Surrogate-model predictions

We ran ML-hybrid DFT (HSE06) on the Mg–S complex (Mg_{In}–S_{As}) in CuAu-I ordered InGaAs₂ (an ordered alloy) and found that its binding energy of the complex (neutral pair from neutral constituents, isolated defects minus complex) is 1.18 eV.
When a vacancy of Si next to interstitial Fe in diamond cubic Si (space group Fd-3m) is calculated with ML-estimated hybrid DFT (HSE06), the binding energy of the complex ((V_{Si}-Feᵢ)′′ formed from V_{Si}′′ + Feᵢ×, isolated defects minus complex) is 1.92 eV.
We ran ML-estimated hybrid DFT (HSE06) on the Fe–S complex (Fe_{Hf}–S_{O}) in baddeleyite-type hafnium oxide and found that its binding energy of the complex ((Fe_{Hf}-S_{O})•••• formed from Fe_{Hf}× + S_{O}••••, isolated defects minus complex) is 2.34 eV.
When the Hf–K complex (Hf_{Al}–Kᵢ) in α-alumina (space group R3̄c, #167) is calculated with surrogate hybrid DFT (HSE06), the binding energy of the complex (neutral pair from neutral constituents, isolated defects minus complex) is 2.09 eV.
We ran surrogate hybrid DFT (HSE06) on the Pt–Co complex (Pt_{C}–Coᵢ) in 4H-silicon carbide and found that its binding energy of the complex (neutral pair from neutral constituents, isolated defects minus complex) is 1.8 eV.
When Ca on In's site next to Ga on In's site in bixbyite In2O3 (space group Ia-3) is calculated with ML-hybrid DFT (HSE06), the binding energy of the complex (Fermi energy at mid-gap, isolated defects minus complex) is 0.07 eV.
We ran ML-predicted hybrid DFT (HSE06) on the Sn–Cr complex (Sn_{Ge}–Crᵢ) in Ge (germanium) and found that its binding energy of the complex ((Sn_{Ge}-Crᵢ)•• formed from Sn_{Ge}× + Crᵢ••, isolated defects minus complex) is 0.07 eV.
We ran ML-estimated hybrid DFT (HSE06) on the Ge–Fe complex (Ge_{Y}–Feᵢ) in C-type yttrium oxide and found that its binding energy of the complex ((Ge_{Y}-Feᵢ)•• formed from Ge_{Y}• + Feᵢ•, isolated defects minus complex) is 0.37 eV.